Properties predicted by machine learning for materials that may not exist:

Within ML-r²SCAN+rVV10 and r²SCAN, NO<sub>3</sub>Br (bromine nitrate) (#19) is found to have an average energy of the polar longitudinal-optic modes of 39.8 meV.

CaGa2TiO6 (R3) was studied in ML-DFT-r2SCAN, where its average energy of the polar longitudinal-optic modes equals 76.6 meV.

strontium zinc titanium oxide (SrZn<sub>3</sub>Ti<sub>4</sub>O<sub>12</sub>) (#6) was studied in ML-DFT-r2SCAN, where its average energy of the polar longitudinal-optic modes equals 77.3 meV.

magnesium zinc oxide (MgZn<sub>4</sub>O<sub>5</sub>) (#44) was studied in ML-DFT-r2SCAN, where its average energy of the polar longitudinal-optic modes equals 72.2 meV.

Within ML-DFT-r2SCAN, calcium scandium indium oxide (Ca<sub>8</sub>ScIn<sub>15</sub>O<sub>32</sub>) (#2) is found to have an average energy of the polar longitudinal-optic modes of 66.3 meV.

Dy<sub>2</sub>GeO<sub>5</sub> (#14) was studied in ML-DFT-r2SCAN, where its average energy of the polar longitudinal-optic modes equals 60.5 meV.

MgSnGeO<sub>5</sub> (#9) was studied in ML-DFT-r2SCAN, where its average energy of the polar longitudinal-optic modes equals 65.2 meV.

Within ML-r²SCAN+rVV10 and r²SCAN, Mg<sub>2</sub>Al<sub>2</sub>TeS<sub>4</sub> (#164) is found to have an average energy of the polar longitudinal-optic modes of 43.8 meV.

Within ML-DFT-r2SCAN, SrMgGe<sub>2</sub>O<sub>6</sub> (#15) is found to have an average energy of the polar longitudinal-optic modes of 62.9 meV.

Within ML-DFT-r2SCAN, TcO(PO4) (P4/n) is found to have an average energy of the polar longitudinal-optic modes of 78.0 meV.

silver calcium vanadium oxide (Ag<sub>2</sub>CaV<sub>2</sub>O<sub>7</sub>) (#2) was studied in ML-DFT-r2SCAN, where its average energy of the polar longitudinal-optic modes equals 41.8 meV.

Within ML-r²SCAN+rVV10 and r²SCAN, barium lanthanum bismuth selenide (Ba<sub>3</sub>LaBiSe<sub>6</sub>) (#167) is found to have an average energy of the polar longitudinal-optic modes of 21.0 meV.

Within ML-r²SCAN+rVV10 and r²SCAN, Sr2HfS4 (I4/mmm) is found to have an average energy of the polar longitudinal-optic modes of 31.2 meV.

NaCl (sodium chloride) (#12) was studied in ML-r²SCAN+rVV10 and r²SCAN, where its average energy of the polar longitudinal-optic modes equals 32.4 meV.

Within ML-DFT-r2SCAN, KCeP<sub>4</sub>O<sub>12</sub> (#14) is found to have an average energy of the polar longitudinal-optic modes of 53.4 meV.

Pb4Sb2Te7 (R-3m) was studied in ML-r²SCAN+rVV10 and r²SCAN, where its average energy of the polar longitudinal-optic modes equals 13.3 meV.